Estimates from a network trained on simulations for materials that may not exist:

Within ML-r²SCAN+rVV10, the (011) surface of SrIn2S2Se2 [Cccm] is found to have an average surface stress (f_xx + f_yy)/2 (positive in tension) of 0.53 N/m.
The (21-31) surface of AgIn3Sn2Se8 [R3m] was studied in ML-r²SCAN+rVV10, where its average surface stress (f_xx + f_yy)/2 (positive in tension) equals 0.64 N/m.